1. amorphous Si32As8Sb10Te39S11: ML-r2SCAN+D3 (remark: a learned potential made the glass) energy of formation (E_form) -0.04 eV per atom
2. BiInO3/LaxY1−xScO3 (x = 0.5) heterojunction, pseudomorphic on NdScO3(001): an ML model of a dielectric-dependent hybrid with spin–orbit coupling (remark: this method failed a lab check) Ec(La0.5Y0.5ScO3) - Ec(BiInO3) 1.93 eV
3. ZnGa2S4 in I-42d: ML-r²SCAN average linear thermal expansion coefficient at 300 K 7.4 ×10⁻⁶ K⁻¹
4. Au8Sn3 in C2/m, monoclinic, neutral missing gold atom, Au-rich: ML-r2SCAN+rVV10 formation energy E_f 0.12 eV